## Y₅Si₃ in I4/mcm, no. 140
ML-r²SCAN results
average linear thermal expansion coefficient at 300 K: 10.6 10⁻⁶/K

## La₃TaO₇ in C222₁, no. 20
ML-r²SCAN, quasi-harmonic to first order results
average linear CTE at 300 K (r2SCAN): 5.4 10⁻⁶/K